A machine-learned model estimated all of the following values to approximate the stated functional; they are not calculations or measurements. Some random noise has been added.

In the estimated r²SCAN+rVV10 description of NiAl(110)/rock salt-type HfN(001) with N impurities at 6.5e14 cm⁻² between film and substrate (remark: this method has passed no lab check, and failed one on pairs that react), the work of adhesion (energy per area to part the interface into relaxed surfaces, leaving the impurity where the energy is lower) is 3.2 J/m2.
Entry for a film of TiAl(101) on HfO2(101) (tetragonal zirconia type) with B at 1/2 monolayer coverage at the interface (remark: this method failed a lab check: a work of adhesion's change between two substrates): estimated r²SCAN+rVV10 interfacial work of separation = about 1.53 J/m2.
The bulk-to-interface transfer energy (dopant energy at the best interface site minus that in the semiconductor) obtained with estimated DFT-r2SCAN for one O atom in an interstitial position at the Yb3Si5 (AlB2 type with ordered vacancies)/SiGe(001) interface (remark: an idealized interface) is -1.7 eV.
The entry for substitutional C in the interfacial region of Ga2O3/Si(001) (remark: an idealized interface; a learned potential made the glass) records the estimated DFT-r2SCAN segregation energy (dopant energy at the best interface site minus that inside the semiconductor) as -1.6 eV.
Property: binding energy (positive means attraction) for neutral defects; system: a defect pair of tungsten-site calcium and tungsten-site silicon in tungstenite (tungsten disulfide) (P6_3/mmc); estimated DFT-HSE06 value: 0.5 eV.
Applied to a Mn interstitial neighboring a Ru interstitial (Mn_i–Ru_i) in diamond cubic Si, estimated DFT-HSE06 gives the pair binding energy (neutral defects, > 0 is attractive) as about 1.1 eV.
The estimated DFT-r2SCAN value of the best-site segregation energy for an interstitial Li atom at the boundary between Si(110) and a film of V3Si (remark: an idealized interface) is -0.4 eV.
